Predictions of a model fitted to DFT for known or invented materials.

Compound  Functional  Remark  ΔVth [V]
amorphous SiO2/HfO2 gate stack with 75% Sr–25% P oxide dipole layer  ML-r²SCAN  a learned potential made the glass; this method failed a lab check; the HfO2 is largely crystalline  -0.94
amorphous SiO2/HfO2 with a dipole layer of Sn oxide (10.9×10¹⁴ cations/cm²)  ML-r²SCAN  a learned potential made the glass; this method failed a lab check; the HfO2 is largely crystalline  -0.02
amorphous SiO2/HfO2 gate stack with 50% La–50% Th oxide dipole layer  ML-r²SCAN  a learned potential made the glass; this method failed a lab check; the HfO2 is largely crystalline  -0.51
amorphous SiO2/HfO2 gate stack with 50% Ce–50% Ta oxide dipole layer  ML-r²SCAN  a learned potential made the glass; this method failed a lab check; the HfO2 is largely crystalline  -0.44
amorphous SiO2/HfO2 with an oxide layer of 75% Ga and 25% Cs  ML-r²SCAN  a learned potential made the glass; this method failed a lab check; the HfO2 is largely crystalline  -0.54
amorphous SiO2/HfO2 with an oxide layer of 50% Mo and 50% Sn  ML-r²SCAN  a learned potential made the glass; this method failed a lab check; the HfO2 is largely crystalline  -0.17
a-SiO2/a-HfO2 (oxide layer: 50% La + 50% Nb, 10.9×10¹⁴ cations/cm²)  ML-r²SCAN  a learned potential made the glass; this method failed a lab check; the HfO2 is largely crystalline  -0.37
amorphous SiO2/HfO2 with an oxide layer of 50% Gd and 50% Mg  ML-r²SCAN  a learned potential made the glass; this method failed a lab check; the HfO2 is largely crystalline  -0.41
amorphous SiO2/HfO2 gate stack with 75% Ba–25% Li oxide dipole layer  ML-r²SCAN  a learned potential made the glass; this method failed a lab check; the HfO2 is largely crystalline  -1.30
amorphous SiO2/HfO2 gate stack with 75% Sn–25% Ti oxide dipole layer  ML-r²SCAN  a learned potential made the glass; this method failed a lab check; the HfO2 is largely crystalline  -0.07
amorphous SiO2/HfO2 gate stack with 50% B–50% Sn oxide dipole layer  ML-r²SCAN  a learned potential made the glass; this method failed a lab check; the HfO2 is largely crystalline  -0.08
amorphous SiO2/HfO2 gate stack with 50% Po–50% Mg oxide dipole layer  ML-r²SCAN  a learned potential made the glass; this method failed a lab check; the HfO2 is largely crystalline  -0.71
amorphous SiO2/HfO2 with an oxide layer of 50% Ca and 50% U, at 3.6×10¹⁴ cations/cm²  ML-r²SCAN  a learned potential made the glass; this method failed a lab check; the HfO2 is largely crystalline  -0.38
amorphous SiO2/HfO2 gate stack with 75% Ra–25% Te oxide dipole layer  ML-r²SCAN  a learned potential made the glass; this method failed a lab check; the HfO2 is largely crystalline  -1.17
amorphous SiO2/HfO2 gate stack with 75% Ge–25% Sm oxide dipole layer  ML-r²SCAN  a learned potential made the glass; this method failed a lab check; the HfO2 is largely crystalline  -0.17
amorphous SiO2/HfO2 gate stack with 75% B–25% Ag oxide dipole layer  ML-r²SCAN  a learned potential made the glass; this method failed a lab check; the HfO2 is largely crystalline  -0.62